At ambient conditions the ML-estimated band gap energy of Cr₂MgSe₄ is 1.21 eV.
// Rb₃Si₅Ni₂Pt₃: ML-estimated Debye temperature Θ_D is 205 K
material=Ag₃Tl₃NaAsS₅, property=ML-estimated thermal conductivity, value=0.290 W/(m K)
DyNdO₃    ML-estimated enthalpy of formation    -3.90 eV per atom
The ML-estimated optical dielectric constant of Be₂EuP₂ is usually quoted as 8.9.
Product: AgIn₂.₉₂Ga₀.₀₈Se₅
ML-estimated bulk modulus: 36.4 GPa
Recall that the ML-estimated formation energy of C₃O is -0.05 eV/atom.
What's the ML-estimated bandgap of K₂NaRhCl₅.₉₅Br₀.₀₅? It's 2.3 electron-volts.